crystal; functional; remark; Schottky barrier Φ_n [eV]
La3Se4 on ZnO(0001); ML-r2SCAN with HSE06 band edges; this method failed a lab check; -0.82
Y3Au2/AlAs(110) metal-semiconductor junction; ML-r2SCAN with HSE06 band edges; this method failed a lab check; 0.58
HfRh3/c-BN(110) metal-semiconductor junction; ML-r2SCAN with HSE06 band edges; this method failed a lab check; 2.97
NiP/Ge(100) metal-semiconductor junction; ML-r2SCAN with HSE06 band edges; this method failed a lab check; 0.59
ScSn2 on Ge(001); ML-r2SCAN with HSE06 band edges; this method failed a lab check; 0.21
Hf2Si on InP(001); ML-r2SCAN with HSE06 band edges; this method failed a lab check; 0.36
ScRu/ZnTe(001) metal-semiconductor junction; ML-r2SCAN with HSE06 band edges; this method failed a lab check; 0.99
Nb3Ga on Si(111); ML-r2SCAN with HSE06 band edges; this method failed a lab check; 0.33